Surrogate-model predictions

With ML-predicted DFT-HSE06, we obtain for the (F_i + N_i) complex in rock-salt magnesium oxide a complex binding energy for (F_i–N_i)[2+] from F_i[0] + N_i[2+] (> 0 is attractive) of 1.88 eV.
Calculations on the (Na_Ga + Sb_Ga) complex in zinc-blende gallium arsenide (No. 216) with ML-predicted DFT-HSE06 yield a complex binding energy for neutral pair from neutral constituents (> 0 is attractive) of 3.36 eV.
Calculations on the (N_O + Na_Al) complex in α-alumina with ML-DFT-HSE06 yield a complex binding energy for (N_O–Na_Al)[2+] from N_O[2+] + Na_Al[0] (> 0 is attractive) of 3.77 eV.
Calculations on the (F_O + Ta_Hf) complex in hafnon (hafnium silicate) with surrogate DFT-HSE06 yield a complex binding energy for Fermi energy at mid-gap (> 0 is attractive) of -0.4 eV.